Estimates, from a fitted model

For each compound: ML-estimated Debye temperature Θ_D [K]; ML-estimated melting temperature [kelvins]; ML-estimated formation enthalpy [eV/atom]; ML-estimated modulus of elasticity [GPa]
V2Te 296 1800 -0.31 105
In2Ti2O7 530 1800 -2.65 232
Ni0.99Pd0.01Se1.33 287 1100 -0.33 89
Mo2Se 280 1700 -0.27 115
CeSi2TeW2 280 2000 -0.56 161
CoBi2Pt (P6_3/mmc) 186 1100 -0.14 107
Sr11Pd4Sn9 221 1400 -0.77 62
Al2GeB (P6_3/mmc) 473 1100 -0.10 135